Estimated by a model fitted to DFT

cubic SrTiO3(100)/rhombohedral CdCl2(0001) interface by surrogate r2SCAN+rVV10 => work of separation 0.4 J/m²
Pm-3n Nb3Te(110) on Fm-3m Pt(110) by surrogate r2SCAN+rVV10 => work of separation 6.3 J/m²
hexagonal Dy(0001)/body-centered cubic Ta(111) interface by surrogate r2SCAN+rVV10 => work of separation 3.5 J/m²
face-centered cubic Pb(100)/orthorhombic CaSnO3(010) interface by surrogate r2SCAN+rVV10 (remark: this method failed a lab check: work of separation) => work of separation 0.9 J/m²
orthorhombic Nb2C(201)/tetragonal ZnF2(100) interface by surrogate r2SCAN+rVV10 (remark: this method failed a lab check: work of separation) => work of separation 1.9 J/m²
Pt3Sn(111)–Sr-ended cubic perovskite-type SrVO3(001) interface by surrogate r2SCAN+rVV10 (remark: this method has passed no lab check, and failed one on pairs that react) => work of separation 1.3 J/m²
β-Co(111)/ilmenite-type CaSnO3(0001) interface by surrogate r2SCAN+rVV10 (remark: this method failed a lab check: work of separation) => work of separation 0.6 J/m²
R32 Ni3S2(10-11) on P4/mmm TiAl(001) by surrogate r2SCAN+rVV10 => work of separation 4.1 J/m²
monoclinic CoGe(100)/trigonal PtSe2(0001) interface by surrogate r2SCAN+rVV10 => work of separation 1 J/m²
orthorhombic Ni2Si(100)/cubic C(110) interface by surrogate r2SCAN+rVV10 (remark: this method failed a lab check: work of separation) => work of separation 4.2 J/m²
B2 SmRh(110)/NaCl-type InTe(110) interface by surrogate r2SCAN+rVV10 => work of separation 1.8 J/m²
A15 Cr3Si(110)/cubic Cu3Au(100) interface by surrogate r2SCAN+rVV10 => work of separation 4.2 J/m²
tetragonal SrHCl(001)/cubic InSb(100) interface by surrogate r2SCAN+rVV10 => work of separation 0.2 J/m²
Cmcm Hf3AlN(001) on Pm-3m NdB6(111) by surrogate r2SCAN+rVV10 => work of separation 2.6 J/m²
cubic SrHg(110)/cubic PbTe(100) interface by surrogate r2SCAN+rVV10 (remark: this method failed a lab check: work of separation) => work of separation 1 J/m²
RuAl(110)–La-ended X1 oxyorthosilicate-type La2SiO5(010) interface by surrogate r2SCAN+rVV10 (remark: this method failed a lab check: a work of adhesion's change between two substrates) => work of separation 1.2 J/m²
P-62m Pt2Ge(10-11) on Fm-3m PtIn2(110) by surrogate r2SCAN+rVV10 => work of separation 2.4 J/m²
hexagonal Tc(10-10)/hexagonal ScTe(10-13) interface by surrogate r2SCAN+rVV10 => work of separation 3 J/m²
Pm-3m ErMg(111) on Im-3m Fe(111) by surrogate r2SCAN+rVV10 => work of separation 3.2 J/m²
bct In(101)/α-GaF3(10-14) interface by surrogate r2SCAN+rVV10 (remark: this method failed a lab check: work of separation) => work of separation 0.5 J/m²
tetragonal Cu2CdGeSe4(001)/tetragonal Ba2ZrO4(001) interface by surrogate r2SCAN+rVV10 => work of separation 0.8 J/m²
M-GdNbO4(010)/tetragonal ZnGa2S4(100) interface by surrogate r2SCAN+rVV10 => work of separation 0.5 J/m²
R32 Ni3Se2(11-20) on Fd-3m MgAl2O4(110) by surrogate r2SCAN+rVV10 (remark: this method failed a lab check: work of separation) => work of separation 1.4 J/m²
cubic LaTe(100)/cubic LaMg2(110) interface by surrogate r2SCAN+rVV10 => work of separation 1 J/m²
cubic Ca(111)/rhombohedral ZrCl2(0001) interface by surrogate r2SCAN+rVV10 (remark: this method failed a lab check: work of separation) => work of separation 0.3 J/m²
double perovskite Ca3WO6(001)/tetragonal LaOF(100) interface by surrogate r2SCAN+rVV10 => work of separation 1.1 J/m²
cubic LaTe(100)/body-centered cubic K(100) interface by surrogate r2SCAN+rVV10 => work of separation 0.3 J/m²
β-TeO3(10-11)/rhombohedral InF3(0001) interface by surrogate r2SCAN+rVV10 => work of separation 0.9 J/m²
face-centered cubic Rh(111)/cubic KZnF3(100) interface by surrogate r2SCAN+rVV10 (remark: this method failed a lab check: work of separation) => work of separation 1.1 J/m²
hexagonal Co(0001)/cubic SrTiO3(100) interface by surrogate r2SCAN+rVV10 (remark: this method failed a lab check: work of separation) => work of separation 1.4 J/m²
orthorhombic YCuS2(001)/rhombohedral NaInSe2(10-11) interface by surrogate r2SCAN+rVV10 => work of separation 0.5 J/m²
NiAl(110)–rock salt-type MgO(110) interface by surrogate r2SCAN+rVV10 (remark: this method failed a lab check: a work of adhesion's change between two substrates) => work of separation 2 J/m²